Surrogate-model predictions

We ran ML-estimated r2SCAN+rVV10 on TaP(101) (I4₁md) covered by Pt₂Ge(11-21) (P-62m) and found that its work of separation is 3.19 J/m². When R-3c Cr2O3(01-12) on Fm-3m Rb2S(111) is calculated with ML-estimated r2SCAN+rVV10, the work of separation is 0.48 J/m². We ran ML-estimated r2SCAN+rVV10 on I4/mmm WSi2(001) on P-3m1 Sc2C(01-11) and found that its work of separation is 3.96 J/m². When a Pt(001) coating on ReB₂(10−10) is calculated with ML-estimated r2SCAN+rVV10 (remark: this method has passed no lab check, and failed one on pairs that react), the work of separation is 5.26 J/m². When Pnnm NiSb2(010) on F-43m InAs(110) is calculated with ML-estimated r2SCAN+rVV10 (remark: this method failed a lab check: work of separation), the work of separation is 0.74 J/m². We ran ML-estimated r2SCAN+rVV10 on Fd-3m TiW(100) [bcc (100)] on Fm-3m MgSe(100) (remark: this method failed a lab check: work of separation) and found that its work of separation is 1.37 J/m². When TaP(101) (I4₁md) covered by WTe₂(001) (Pmn2₁) is calculated with ML-estimated r2SCAN+rVV10, the work of separation is 0.68 J/m². We ran ML-estimated r2SCAN+rVV10 on Ir(100) (Fm-3m) covered by SrTl(111) (Pm-3m) and found that its work of separation is 3.27 J/m². We ran ML-estimated r2SCAN+rVV10 on SrSn(111) (Cmcm) covered by Ti₂Se(110) (Pnnm) and found that its work of separation is 1.83 J/m². When Cu₂GeTe₃(101) (Imm2) covered by WTe₂(001) (Pmn2₁) is calculated with ML-estimated r2SCAN+rVV10, the work of separation is 0.44 J/m². We ran ML-estimated r2SCAN+rVV10 on AgLaOS(001) (P4/nmm) covered by ScPdSb(100) (F-43m) and found that its work of separation is 1.59 J/m². We ran ML-estimated r2SCAN+rVV10 on Pm-3m MgPd(110) on P4/mmm NbIr(101) and found that its work of separation is 3 J/m². When a Fe(110) coating on B-terminated MoB₂(0001) is calculated with ML-estimated r2SCAN+rVV10 (remark: this method has passed no lab check, and failed one on pairs that react), the work of separation is 4.75 J/m². We ran ML-estimated r2SCAN+rVV10 on Pnma TiSi(001) on P-3m1 Hf2N2S(0001) (remark: this method failed a lab check: work of separation) and found that its work of separation is 2.34 J/m². We ran ML-estimated r2SCAN+rVV10 on Fm-3m HfC(100) on I4/mmm Ba3In2O6(001) (remark: this method failed a lab check: work of separation) and found that its work of separation is 1.03 J/m². We ran ML-estimated r2SCAN+rVV10 on CaCN₂(01-12) (R-3m) covered by LaTaO₄(001) (P2₁/c) and found that its work of separation is 1.31 J/m². When TiNiSn(110) (F-43m) covered by BaMgF₄(010) (Cmc2₁) is calculated with ML-estimated r2SCAN+rVV10, the work of separation is 0.94 J/m². When Pbam Ti9Se2(010) on Pm-3m TiRe(110) is calculated with ML-estimated r2SCAN+rVV10, the work of separation is 3.52 J/m². We ran ML-estimated r2SCAN+rVV10 on Ga₂O₃(100) (C2/m) covered by MnSe(100) (Fm-3m) and found that its work of separation is 0.59 J/m². We ran ML-estimated r2SCAN+rVV10 on R-3m PdCoO2(0001) on Pm-3n Nb3Pt(110) and found that its work of separation is 5.46 J/m². When NaLuS₂(10-14) (R-3m) covered by ZnS(100) (F-43m) is calculated with ML-estimated r2SCAN+rVV10, the work of separation is 0.95 J/m². We ran ML-estimated r2SCAN+rVV10 on a Nb(110) coating on CdF₂(111) (remark: this method failed a lab check: a work of adhesion's change between two substrates) and found that its work of separation is 1.98 J/m². We ran ML-estimated r2SCAN+rVV10 on an Ag(111) coating on Ta₂Si(101) (remark: this method has passed no lab check, and failed one on pairs that react) and found that its work of separation is 2.5 J/m². We ran ML-estimated r2SCAN+rVV10 on P63/mmc PtSb(10-10) on P4/mbm V3B2(201) and found that its work of separation is 2.93 J/m².